# Output of a DFT surrogate for known or invented materials (not calculations)

InSmSr$_{2}$Se$_{5}$ (Cmc2$_{1}$, no. 36)
functional: ML-r2SCAN+rVV10
remark: 4f levels left out
estimated band-gap energy: 1.66 eV

Rh$_{6}$Co$_{6}$Ga$_{9}$Cr$_{2}$Nb$_{9}$ (Cmc2$_{1}$, no. 36)
functional: ML-DFT-PBEsol
estimated band-gap energy: 0.00 eV

TlAg$_{5}$O$_{4}$ (Fmm2, no. 42)
functional: ML-DFT-r2SCAN
estimated band-gap energy: 0.00 eV

Ca2Mg19N14 (P1)
functional: ML-r2SCANh
estimated band-gap energy: 2.45 eV